1. WVSr2O6 (space group I4/mmm): ML-r2SCAN+U effective mass (holes) 2.0 m0
2. Rh2CaO4 (space group C2/m): ML-r2SCAN meta-GGA effective mass (holes) 4 m0
3. MgZrAs2O8 (space group C2/m): ML-r2SCAN meta-GGA effective mass (holes) 2.7 m0
4. KCrP2S7 (space group C2): ML-r2SCAN meta-GGA effective mass (holes) 5 m0
5. CaBiV2O6 (space group P21): ML-r2SCAN+U effective mass (holes) 4 m0
6. C5H12Cl3Cu2N (space group P-1): ML-r2SCAN+rVV10 effective mass (holes) 16 m0
7. MnKCl4 (space group P4/n): ML-r2SCAN+U effective mass (holes) 5 m0
8. SnNiMgO4 (space group P4/nmm): ML-r2SCAN meta-GGA effective mass (holes) 2.6 m0
9. HfNb2BPO11 (space group P-3): ML-r2SCAN meta-GGA effective mass (holes) 5 m0
10. ScBa4SbO8 (space group Cmmm): ML-r2SCAN meta-GGA effective mass (holes) 2.8 m0
11. GeSiF6 (space group C2/c): ML-r2SCAN+rVV10 effective mass (holes) 4 m0
12. Ni3PuLi5O10 (space group C2221): ML-r2SCAN+U effective mass (holes) 6 m0
13. Pb2AgKBr6 (space group R3): ML-r2SCAN+rVV10 effective mass (holes) 1.4 m0
14. CaBa30ZnO32 (space group P4/mmm): ML-r2SCAN meta-GGA effective mass (holes) 1.2 m0
15. V3H14C13N3O6 (space group P-1): ML-r2SCAN+rVV10 effective mass (holes) 13 m0
16. Al10Si6As9P (space group C2/m): ML-r2SCAN, averaged at 300 K, over all directions mean hole effective mass m_h* 0.6 m0
17. CoKRb2H6 (space group Fm-3m): ML-r2SCAN meta-GGA effective mass (holes) 48 m0
18. NbV7O8 (space group C2/m): ML-r2SCAN+U effective mass (holes) 4 m0
19. Sr7H24NNaO5S2 (space group P-1): ML-r2SCAN+rVV10 effective mass (holes) 9 m0
20. TlCuAsO6 (space group P42nm): ML-r2SCAN+U effective mass (holes) 2.8 m0
21. CdTl2SiTe4 (space group I4/mmm): ML-r2SCAN+rVV10 effective mass (holes) 0.5 m0
22. Mo3Mg2CaBa6N12 (space group I222): ML-r2SCAN meta-GGA effective mass (holes) 3 m0
23. SnHfGeS4 (space group Pnma): ML-r2SCAN meta-GGA effective mass (holes) 0.8 m0
24. SmRbGeSe4 (space group P212121): ML-r2SCAN+rVV10 effective mass (holes) 0.9 m0